# Approximate values from a learned model for known or invented materials (not calculations)

amorphous Al51As49 oxide; ML-HSE (remark: a learned potential made the glass); estimated bandgap with tail states: 4.80 eV